Rough figures, taken from calculations and perturbed at random

formula, symmetry, case, functional, binding energy (positive if they attract) (Si_Ga(+1) + N_i(0) → Si_Ga–N_i(+1)) [eV]
wurtzite GaN, P63mc, Si in place of one Ga atom paired with a N atom at an interstitial site, approximate HSE06, 0.51